Estimates, from a fitted model

# ML-estimated c lattice parameter [Å]; ML-estimated formation enthalpy [eV/atom]; ML-estimated incompressibility [GPa]
Hf₃SiC₂ (P6₃/mmc) = 16.3 -1.00 200
Ti₀.₅₃Sn₀.₄₇O₂ (titanium tin oxide) (P4₂/mnm) = 4.80 -2.64 210
BaAu2Se2 (I41/amd) = 13.4 -0.92 33
FeGaSe₇Y₃ (P6₃) = 5.9 -1.53 58
RbGaF₄ (rubidium gallium fluoride) (P4/mbm) = 6.5 -3.07 49
KMgBN₂ (I4/mmm) = 12.6 -0.91 54
Gd2Sn6Ge4Pt (R-3m) = 15.8 -0.47 73
Au₂S₃ (gold sulfide) (R-3) = 10.8 0.01 30
Ca₆Ge₆Co₃O₅ (P-4) = 8.3 -1.55 76
Sr₂H₃TaO₆ (P-62m) = 5.6 -2.50 74
TlTmO₂ (thallium thulium oxide) (R-3m) = 21.6 -2.66 90
Mn₀.₇₄W₀.₂₆P₂ (manganese tungsten phosphide) (P6/mmm) = 6.3 -0.44 170
AgTmF₄ (silver thulium fluoride) (I4₁/a) = 10.6 -3.26 80